Neural-network predictions (not simulated directly)

## C₂RbSn₂TaZr₂ (space group R3̄m, rhombohedral)
ML-DFT-r2SCAN results
N(EF): 0.300 per eV per atom

## MoO₂Y₂ (space group C2/m, monoclinic)
ML-DFT-r2SCAN results
volume-normalized absorption cross section of a small nanosphere in water (400–700 nm): 17.0 μm²/μm³

## Hf₆Pt₇S₂₈Sn (space group R3̄, rhombohedral)
ML-r2SCAN+rVV10 results
frequency of the highest phonon mode: 386 cm^-1

## Fr₂O₂S₂U (space group C2/m, monoclinic)
ML-r2SCAN shifted to the HSE06 gap+SOC results
refractive index n (λ → ∞): 2.10

## Ag₃Ca₁₃Mg₃Pd₂Sn₉ (space group Pm3̄, cubic)
ML-DFT-r2SCAN results
optical reflectivity R at 650 nm: 49.9 %

## LiS₆V₂W (space group P6₃22, hexagonal)
ML-DFT-r2SCAN results
luminous transmittance T_lum for a 10 nm thin film: 43.6 %

## Cl₃NTb₂ (space group Pbcn, orthorhombic)
ML-r2SCAN+SOC results
remark: 4f levels left out
band gap Eg including spin-orbit coupling (r2SCAN): 4.05 eV

## BiGaO₃ (space group Pba2, orthorhombic), bismuth on the gallium site
ML-r2SCAN, against HSE06's band edges results
min(ET − EV, EC − ET) for the deepest defect level: 1.15 eV

## AlRbTe₂ (space group I4̄2d, tetragonal)
ML-r2SCAN+rVV10 results
average phonon wavenumber: 130 cm^-1

## BaCMoSi₂W (space group Pmmm, orthorhombic)
ML-DFT-r2SCAN results
Debye temperature TD: 419 K

## amorphous Se₅₁Sr₁₇Te₃₂
ML-r2SCAN+rVV10 results
remark: a learned potential made the glass
mean coordination: 3.0

## BeC₃O₁₂Rb₄U (space group P1̄, triclinic)
ML-r2SCAN+SOC results
linear-in-k valence-band spin-splitting parameter: 0.0000 eV Å

## Cu2HfTeSeS (space group C2/m)
ML-DFT-r2SCAN results
energy separation ΔE to the next valence band: 0.286 eV

## ClNbO₆W (space group P4̄2₁m, tetragonal)
ML-DFT-r2SCAN results
largest thin-film piezoelectric coefficient e31,f: 1.05 C m⁻²

## C₁₉H₁₃IO (space group P1̄, triclinic)
ML-r2SCAN+rVV10 results
electron effective mass for density of states calculations: 6.4 m_0

## ZrRh4Zn2Ge (space group P4/mmm)
ML-DFT-r2SCAN results
optical reflectivity R at 550 nm: 51.0 %